Source of all values: a machine-learned model estimating the named method's output, not calculations or measurements. Some random noise has been added.

At the ML-DFT (r2SCAN) level, the dopant segregation energy (positive if the dopant prefers the semiconductor interior to every interface site) for the C_i defect at the boundary between Si(111) and a film of Zr$_2$Si (remark: an idealized interface) is -2.8 eV.
The ML-DFT (r2SCAN) minimum segregation energy (interface minus semiconductor interior, at the most favourable site) for nitrogen occupying one Si site at the boundary between Si(100) and a film of ScNiGa$_2$ (remark: an idealized interface) is about -2.5 eV.
Here the segregation energy (minimum dopant energy over interface sites minus its energy within the semiconductor) for a single hydrogen interstitial at the interface of TaSi$_2$ on Ge(110) (remark: an idealized interface) is given by ML-DFT (r2SCAN) as -1.8 eV.
For gallium on the Si sublattice in the interfacial region of Nb$_3$Ge (A15)/SiGe(110) (remark: an idealized interface), the segregation energy (energy change on moving the dopant from inside the semiconductor to its most stable interface site) at the ML-DFT (r2SCAN) level of theory is about -0.44 eV.
